Surrogate-model predictions for materials that may not exist (not simulated directly).

ML-HSE06 with spin–orbit coupling predicts that the junction between Al0.1875Ga0.8125As0.6875P0.3125 and InGaAs (In content 25%), (001) orientation, at the in-plane lattice constant of GaAs (remark: this method failed a lab check) has a VBO (Al0.1875Ga0.8125As0.6875P0.3125 relative to In0.25Ga0.75As) of -0.30 eV.

an ML model of an optimally tuned hybrid with spin-orbit coupling predicts that trigonal AlGeSe3 (P-31m) has an estimated band gap of 2.45 eV.